# Values estimated by a neural network for known or invented materials

Task: estimate the ML-DFT (r2SCAN) result for Ti6CO5 (C2/m).
Answer: formation enthalpy -2.43 eV/atom

Q: What does ML-DFT (r2SCAN) give for CuAg3Cl4 (Pmn21, #31)?
A: The formation enthalpy is -0.61 eV/atom.

Task: estimate the ML-DFT (r2SCAN) result for PaTlO3 (Pm-3m, #221).
Answer: formation enthalpy -2.95 eV/atom

Q: What does ML-r2SCAN+U give for Ge2CoCuO4 (I-4, #82)?
A: The formation enthalpy is -1.14 eV/atom.

Task: estimate the ML-r2SCAN+rVV10 result for C13H13O5PW (P-1).
Answer: formation enthalpy -0.32 eV/atom

Task: estimate the ML-DFT (r2SCAN) result for AlSrCl5 (Cmcm, #63).
Answer: formation enthalpy -2.26 eV/atom

Task: estimate the ML-hybrid DFT (HSE06) result for BiIn7Ga7LiAs16 (C2, #5).
Answer: formation enthalpy -0.34 eV/atom

Q: What does ML-DFT (r2SCAN) give for GeZr2Rh2 (Immm, #71)?
A: The formation enthalpy is -0.81 eV/atom.

Task: estimate the ML-DFT (r2SCAN) result for Sc2YN3 (Immm, #71).
Answer: formation enthalpy -2.03 eV/atom

Q: What does ML-DFT (r2SCAN) give for Ga2YLaO6 (C2, #5)?
A: The formation enthalpy is -2.96 eV/atom.

Q: What does ML-DFT (r2SCAN) give for Ca4La4ThSc5 (P-42m)?
A: The formation enthalpy is 0.10 eV/atom.

Q: What does ML-DFT (r2SCAN) give for HgCdOSe (Pca21)?
A: The formation enthalpy is -0.59 eV/atom.

Q: What does ML-r2SCANh give for Ca8HgTi15O40 (Cm)?
A: The formation enthalpy is -3.24 eV/atom.

Q: What does ML-hybrid DFT (HSE06) give for GeSe (P63mc)?
A: The formation enthalpy is -0.19 eV/atom.

Q: What does ML-DFT (r2SCAN) give for Ho3Pd4In4 (Immm)?
A: The formation enthalpy is -0.80 eV/atom.

Task: estimate the ML-r2SCAN+rVV10 result for Sr4PF3 (Cmmm, #65).
Answer: formation enthalpy -2.72 eV/atom

Task: estimate the ML-DFT (r2SCAN) result for Zr2PtCaO6 (I-42m, #121).
Answer: formation enthalpy -2.89 eV/atom

Q: What does ML-DFT (r2SCAN) give for Au18Pd6Cu3Ti2Ta6 (Cmcm, #63)?
A: The formation enthalpy is -0.23 eV/atom.

Q: What does ML-r2SCAN+rVV10 give for Sb2AsInTe6 (P3m1, #156)?
A: The formation enthalpy is -0.14 eV/atom.

Task: estimate the ML-r2SCAN+D4 result for SnAgCr3Cs2Te9 (R3m, #160).
Answer: formation enthalpy -0.54 eV/atom

Task: estimate the ML-r2SCAN+rVV10 result for CoNa2F4 (P4/mmm, #123).
Answer: formation enthalpy -2.67 eV/atom

Q: What does ML-r2SCAN+rVV10 give for C10H8O8Zn (C2/c, #15)?
A: The formation enthalpy is -0.69 eV/atom.

Task: estimate the ML-DFT (r2SCAN) result for Pd4Ca3Sr2 (P21/c, #14).
Answer: formation enthalpy -0.62 eV/atom

Q: What does ML-DFT (r2SCAN) give for Cr3Te3S (P4mm, #99)?
A: The formation enthalpy is -0.50 eV/atom.